Estimates from a network trained on simulations for materials that may not exist

According to ML-r2SCAN+rVV10, K₄Rb₄Pu₂GeSe₁₀ (P1) has an energy of formation of -1.39 eV per atom.